Estimated by a model fitted to DFT

Crystal; Theory; Remark; Work of separation W_sep [J/m²]
Nb4O5(101) grown on AgCd2GaS4(010); ML-estimated r2SCAN+rVV10; this method failed a lab check: work of separation; 1.5
strontium metaantimonate (10-11) grown on calcium metaantimonate (10-11); ML-estimated r2SCAN+rVV10; -; 2.3
Cr5B3(112) grown on NdGa2(10-11); ML-estimated r2SCAN+rVV10; -; 3.5
TaVO5(100) grown on Hf2N2S(01-11); ML-estimated r2SCAN+rVV10; -; 0.6
C2/m Pt3Si(11-1) on C2/c CaGa4O7(100); ML-estimated r2SCAN+rVV10; this method failed a lab check: work of separation; 1.9
CsCuO(100) grown on ferroelectric orthorhombic zirconia(100); ML-estimated r2SCAN+rVV10; -; 1.1
P6/mmm NdGa2(10-12) on Im-3m Ta(110); ML-estimated r2SCAN+rVV10; -; 3.2
I4/mmm In(001) on P63/m PrBr3(10-10); ML-estimated r2SCAN+rVV10; this method failed a lab check: work of separation; 0.2
cobalt digermanide (110) grown on MnIr(101); ML-estimated r2SCAN+rVV10; -; 3.4
lithium(100) grown on ErMg(110); ML-estimated r2SCAN+rVV10; -; 1.3
calcium selenide (100) grown on SrCaGe(001); ML-estimated r2SCAN+rVV10; -; 0.6
Pd2B(101) grown on molybdenum monocarbide (10-10); ML-estimated r2SCAN+rVV10; -; 3.4
Pm-3m TbMg(110) on Pm-3m Cu3Au(111); ML-estimated r2SCAN+rVV10; -; 2.8
Cu2CdSnTe4(101) grown on tetragonal germanium dioxide (110); ML-estimated r2SCAN+rVV10; -; 0.5
iridium(110) grown on Zr3Te(110); ML-estimated r2SCAN+rVV10; -; 6.7
YbIn(111) grown on TiGa3(101); ML-estimated r2SCAN+rVV10; -; 2.3